Estimates, from a fitted model

Each compound, then its ML-estimated heat of formation [eV per atom]
Ca2Ta2ZnSiO10 -3.09
Al3Zn2 -0.05
GaMoO2 -1.67
CaSm -0.05
Ga2Ag21As3S21 -0.23
As3Cu11 -0.02
BCa2H7 -0.47
Cs4CdBr6 -1.86
Cd2PtS4 -0.55
Sm2(WO4)3 -2.75
FeAl4 -0.24
Sc11Ru4 -0.40
MgBi -0.27
AsNO -0.47
ZrCo3 -0.29
Ir2V (Cmmm, orthorhombic) -0.41